Approximate values from a learned model for real and hypothetical materials (not simulated directly):

We ran ML-r²SCAN on lanthanum tin oxide (La3SnO) (Cmmm) and found that its electrical resistivity times electron mean free path (ρ·λ) for transport along the best axis is 17.8 ×10⁻¹⁶ Ω m².
We ran ML-r2SCAN+rVV10 on PuHCl2 (P63/mmc) and found that its electron DOS effective mass is 17.8 mₑ.
We ran ML-r²SCAN on the Ni-Ag-In compound Ni2AgIn2 (Cmme) and found that its reflectance at a wavelength of 450 nm is 46.7 %.
When Ag9Ni2NaK3F24 (C2/m) is calculated with ML-r²SCAN, the N(E_F) is 0.182 per eV per atom.